Estimated by a model fitted to DFT

Calculations on a complex of a zirconium substitutional on hafnium and a lithium substitutional on hafnium in monoclinic hafnium oxide (P2<sub>1</sub>/c) with estimated HSE yield a binding energy (Fermi level at the conduction band minimum, energy cost of separating the pair) of -0.02 eV.

With surrogate HSE, we obtain for a complex of an interstitial nickel atom and a carbon vacancy in 4H-silicon carbide (P6<sub>3</sub>mc) a binding energy (neutral defects, energy cost of separating the pair) of 2.18 eV.